These calculated values have been blurred a little, so none is exact.

Density functional theory with approximate HSE06 puts the metastable transition level ε(0/1-) measured from the VBM for the vacancy–Al complex (VZn–AlGa) in indium gallium zinc oxide InGaZnO₄ (P2/m, long-range-ordered alloy) (remark: the host may rearrange around Al_Ga–v_Zn(0); Al_Ga–v_Zn can rearrange into a lower defect) at 1.2 eV.
Approximate r2SCAN unrelaxed W_ad for a largely disordered Zr₃Ir/a-Al₂O₃ gate stack, interfacial oxygen 4.5 nm⁻² (remark: a learned potential made the glass): 2.32 J/m^2.
The E_v(MgBe₂N₂) - E_v(YPO₄) obtained with approximate r2SCAN+rVV10 with HSE06 band edges for P-3m1 MgBe2N2(0001) on I41/amd YPO4(110) is about 3.68 eV.
The approximate r2SCAN+rVV10 with HSE06 band edges number for the E_v(SnS₂) - E_v(MoSTe) of a bilayer with MoSTe on top of SnS₂ (remark: unreliable, as it has next to no gap; this method failed a lab check: barrier for holes) is about -2.33 eV.
The approximate r2SCAN+rVV10 with HSE06 band edges value of the E_v(MoSSe) - E_v(GaSe) for a bilayer with GaSe on top of MoSSe (remark: this method failed a lab check: barrier for holes) is about 0.9 eV.
Applied to Ta on Zr's site next to interstitial O in monoclinic ZrO2 (P21/c), approximate HSE06 gives the metastable transition level ε(0/1-) measured down from the CBM as about 3.69 eV.
At the approximate r2SCAN level, the binding energy E_b for (Sr(Hf)–W(Hf))⁵⁻ from Sr(Hf)²⁻ + W(Hf)³⁻ (positive if bound) for the W–Sr complex (WHf–SrHf) in hafnium zirconium oxide HfZrO₄ (Pc, long-range-ordered alloy) (remark: some electrons of Sr_Hf–W_Hf(-5) may be the host's own; Sr_Hf–W_Hf(-5) may not be converged; some electrons of W_Hf(-3) may be the host's own) is -0.22 eV.
The approximate r2SCAN number for the solute segregation energy at the strongest trapping site of the Mo host with Sn solute at T = 900 K is -1.44 eV.
We consider a substitutional Mg dopant (MgC) in cubic diamond (C), for which the approximate HSE06 transition level ε(1+/0) measured down from the CBM is 4.34 eV.
Based on approximate r2SCAN+rVV10 with HSE06 band edges, the E_c(KZnF₃) - E_c(CaF₂) for a cubic KZnF₃(110)/cubic CaF₂(110) heterostructure is estimated at -2.13 eV.
According to approximate r2SCAN+rVV10, the ideal work of separation (W_sep) for the cubic Cu₃Au(100)/tetragonal WO₃(001) interface (remark: this method failed a lab check: work of separation) equals about 1.12 J/m^2.
For the Sr–N complex (SrHf–NO) in hafnium oxide HfO₂ (Pca2₁), the binding energy E_b for (N(O)–Sr(Hf))²⁻ from N(O)⁰ + Sr(Hf)²⁻ (positive if bound) expected from approximate PBE0 is -0.2 eV.
Evaluating the E_v(GaSb) - E_v(Zn₀.₆₂₅Mg₀.₃₇₅Se₀.₁₈₇₅Te₀.₈₁₂₅) for a GaSb/Zn₀.₆₂₅Mg₀.₃₇₅Se₀.₁₈₇₅Te₀.₈₁₂₅ heterostructure, pseudomorphic on GaSb(110) with approximate HSE06+SOC gives 1.2 eV.
For reference, the approximate r2SCAN relative energy of the most stable configuration found at 3.61 Å separation (q = 0, closest pair set to zero) for B on Si's site next to N on C's site in 4H-SiC (P63mc) is about 0.80 eV.
